Machine-learning estimates, not calculations

ML-HSE06 run on quartz-type GeO2, Ta_Ge-V_O pair finished: charge-conserving binding energy for Ta_Ge(+1) + v_O(0) → Ta_Ge–v_O(+1) = -0.34 eV
ML-estimated HSE06 run on 3C-SiC (F-43m), first-neighbour pair formed by the H interstitial and an interstitial Li atom finished: binding energy of the complex formed via H_i(+1) + Li_i(+1) → H_i–Li_i(+2) = -0.11 eV
surrogate HSE06 run on germanium, B on the Ge sublattice paired with a single Na interstitial at nearest-neighbour distance finished: binding energy (positive if they attract) (Fermi level at mid-gap) = 0.26 eV
ML-predicted HSE06 run on InGaZnO4 (P2/m), Fe_Ga-Sr_In pair, an ordered alloy finished: reaction energy gain for Fe_Ga(+1) + Sr_In(0) → Fe_Ga–Sr_In(+1) = 0.44 eV
ML-HSE06 run on rhombohedral LaAlO3, Be on La's site next to S on O's site finished: Fermi-level-dependent binding energy at mid-gap = 1.31 eV
ML-predicted HSE06 run on anatase TiO2 (I41/amd), F replacing an O atom paired with a C_i interstitial finished: binding energy of the neutral pair = 0.4 eV
ML-estimated HSE06 run on indium phosphide, complex formed by a vanadium interstitial defect and indium-site germanium finished: pair binding energy (Ge_{In}• + vanadiumᵢ× -> (Ge_{In}-vanadiumᵢ)•, positive if bound) = 0.26 eV
ML-HSE06 run on m-ZrO2, N_O-Sn_Zr complex finished: equilibrium binding energy at the host's own trapped hole's level = 0.34 eV